Crystal  Space group  Theory  Modulus of elasticity in shear [GPa]
La6Sc9Co5Os10  P4/mmm  ML-r2SCAN  43.6